Estimates from a network trained on simulations for real and hypothetical materials.

Calculations on YPd₄P₂ [Pnma, No. 62] with ML-r2SCAN meta-GGA yield a mean phonon frequency of 167 cm-1.

With ML-r2SCAN meta-GGA, we obtain for BaY3(BO3)4 [R32] a mean phonon frequency of 467 cm-1.

With ML-r2SCAN meta-GGA, we obtain for BaRhTeS₆ [P312, No. 149] a mean phonon frequency of 202 cm-1.

With ML-r2SCAN+rVV10, we obtain for Rb2ThBr5I [I4mm] a mean phonon frequency of 81 cm-1.

With ML-r2SCAN meta-GGA, we obtain for YGaTeO₆ [P2₁, No. 4] a mean phonon frequency of 390 cm-1.

With ML-r2SCAN meta-GGA, we obtain for SrCaSc₂O₅ [P2₁/m, No. 11] a mean phonon frequency of 324 cm-1.

Calculations on MnAlGa [P6₃/mmc, No. 194] with ML-r2SCAN meta-GGA yield a mean phonon frequency of 200 cm-1.

With ML-r2SCAN meta-GGA, we obtain for CaCr₂S₄ [P2/m, No. 10] a mean phonon frequency of 238 cm-1.

Calculations on CoSn₄Rh₃ [Cmcm, No. 63] with ML-r2SCAN meta-GGA yield a mean phonon frequency of 141 cm-1.

Calculations on CaPdF6 [R-3] with ML-r2SCAN meta-GGA yield a mean phonon frequency of 295 cm-1.

Calculations on BeSeS [Pmn2₁, No. 31] with ML-r2SCAN meta-GGA yield a mean phonon frequency of 305 cm-1.

With ML-r2SCAN meta-GGA, we obtain for AuGe [P6₃/mmc, No. 194] a mean phonon frequency of 101 cm-1.

With ML-r2SCAN meta-GGA, we obtain for Zr₂B [P6₃/mmc, No. 194] a mean phonon frequency of 263 cm-1.

With ML-r2SCAN+rVV10, we obtain for KSn(C2O4)Cl [P21/c] a mean phonon frequency of 473 cm-1.

Calculations on CdBGeAs3 [Cm] with ML-r2SCAN+rVV10 yield a mean phonon frequency of 232 cm-1.

Calculations on Al₂ZrO₅ [Cmc2₁, No. 36] with ML-r2SCAN meta-GGA yield a mean phonon frequency of 436 cm-1.